# Predictions of a model fitted to DFT for materials that may not exist (not first-principles results)

* bcc W, Ni as a dilute alloying solute: ML-r2SCAN meta-GGA solution energy E_sol (elemental solute reference) 1.28 eV
* Rb2CaTiO4 (space group P2/c, #13): ML-r2SCAN+rVV10 estimated band gap 4.40 eV
* glassy Ta12Y11.3Si10O66.8: ML-r2SCAN with HSE06's shift (remark: a learned potential made the glass; this method failed a lab check) estimated E_Tauc 5.15 eV
* Ca8Cu2Zn (space group Cm), (010) surface: ML-DFT-LDA work function 2.99 eV